Approximate values: calculated results with some random noise added.

Our approximate DFT (r2SCAN) estimate of the (−/2−) level relative to the valence band maximum for the (Mo_W + Vac_W) complex in 2H-tungsten disulfide (No. 194) is about 0.59 eV.
Density functional theory with approximate r2SCAN+rVV10 with HSE06 band edges puts the ΔE_c (film relative to the substrate) for a film of P-3m1 BaMg₂Sb₂ (10-11) on Cmce BaSiN₂ (010) at -2.26 eV.
As for Naᵢ migration in cuprite cuprous oxide (1+ charge state), the migration barrier for 3D percolation with approximate hybrid DFT (HSE06) comes out at about 0.1 eV.
Next is the (Mg_Hf + Y_Hf) complex in monoclinic hafnium oxide, where approximate DFT (r2SCAN) puts the (0/−) level relative to the valence band maximum at about 0.0 eV.
Next is Pnma CaMnO3(100) on P2/c Lu2WO6(001), where approximate r2SCAN+rVV10 with HSE06 band edges puts the ΔE_v (film relative to the substrate) at -0.46 eV.
Approximate PBE0 puts the (6+/4+) level relative to the valence band maximum for the (Mg_Hf + S_O) complex in monoclinic hafnium oxide (remark: Mg_Hf–S_O(+6) may not be converged; Mg_Hf–S_O(+4) may not be converged) at 1.20 eV.
Estimated pairing energy for neutral pair from neutral constituents (energy cost of separating the pair) for the (Sr_La + Hᵢ) complex in rhombohedral lanthanum aluminate (No. 167) (approximate hybrid DFT (HSE06)): about 5.4 eV.
Estimated ΔE_c (film relative to the substrate) for a film of Fddd RuGa₂ (111) on R-3m Ba₃V₂O₈ (01-12) (approximate r2SCAN+rVV10 with HSE06 band edges): about -0.01 eV.
We report the approximate DFT (r2SCAN) segregation energy E_seg from the Al₀.₂₅Ga₀.₇₅N interior for As_N at the Al₀.₂₅Ga₀.₇₅N/GaN(0001) interface (0.71×10¹⁴ per cm²) as about -0.28 eV.
